Surrogate-model predictions

Compound	Method	Remark	Work of separation W_sep [J m-2]
tetragonal ThOTe(001) on kesterite Cu2ZnGeTe4(001)	ML-estimated r²SCAN+rVV10	-	0.45
perovskite NdScO3(100) on orthorhombic Sr2Ta2O7(010)	ML-estimated r²SCAN+rVV10	-	1.29
fcc Ni(100) on orthorhombic Rb2PtS2(013)	ML-estimated r²SCAN+rVV10	this method failed a lab check: work of separation	1.68
cubic BaNbO3(111) on hexagonal La(0001)	ML-estimated r²SCAN+rVV10	-	2.15
Fm-3m NbN(100) on R-3m NaScO2(0001)	ML-estimated r²SCAN+rVV10	this method failed a lab check: work of separation	0.37
tetragonal HfO2(101) on tetragonal Ag2BaGeS4(110)	ML-estimated r²SCAN+rVV10	-	0.63
tetragonal CrO2(100) on monoclinic Co2Al9(001)	ML-estimated r²SCAN+rVV10	-	2.86
P63/mmc Co(0001) on R3m KNO3(11-20)	ML-estimated r²SCAN+rVV10	this method failed a lab check: work of separation	0.72
orthorhombic Nb2C(011) on zircon-type TbVO4(110)	ML-estimated r²SCAN+rVV10	this method failed a lab check: work of separation	2.01
orthorhombic LaRh(001) on cubic Rb2Se(110)	ML-estimated r²SCAN+rVV10	this method failed a lab check: work of separation	0.8
cubic LaPt2(110) on tetragonal HgCdTe2(112) [zincblende (110)]	ML-estimated r²SCAN+rVV10	this method failed a lab check: work of separation	1.65
cubic TmMg(110) on α-Pt2Si(101)	ML-estimated r²SCAN+rVV10	-	3.69
trigonal Ag2F(10-10) on L12 CuAu3(110)	ML-estimated r²SCAN+rVV10	-	1.78
hexagonal V2AlC(0001) on α-AlAsO4(0001)	ML-estimated r²SCAN+rVV10	this method failed a lab check: work of separation	3.42
cubic C(110) on tetragonal HfO2(001)	ML-estimated r²SCAN+rVV10	-	2.25
Pnma Pt3Ge2(100) on Fm-3m Yb(111)	ML-estimated r²SCAN+rVV10	-	3.77
C15 YNi2(100) on orthorhombic Si2N2O(110)	ML-estimated r²SCAN+rVV10	this method failed a lab check: work of separation	3.69
cubic HfC(100) on cubic Li3Sb(100)	ML-estimated r²SCAN+rVV10	this method failed a lab check: work of separation	1.13
KBr(001) (rock salt structure) with a Sr(001) overlayer	ML-estimated r²SCAN+rVV10	this method failed a lab check: a work of adhesion's change between two substrates	0.29
hexagonal AlB2(10-11) on cubic TbHg(100)	ML-estimated r²SCAN+rVV10	-	2.85
fcc Ac(111) on bcc Nb(100)	ML-estimated r²SCAN+rVV10	-	2.51
Fddd BaAu2P4(001) on I41/a SrAu2O4(112)	ML-estimated r²SCAN+rVV10	-	2.22
Pm-3n W(111) on P63mc InN(0001)B	ML-estimated r²SCAN+rVV10	this method failed a lab check: work of separation	4.81
P-421c Pd4S(100) on P4/mmm NbIr(101)	ML-estimated r²SCAN+rVV10	-	4.34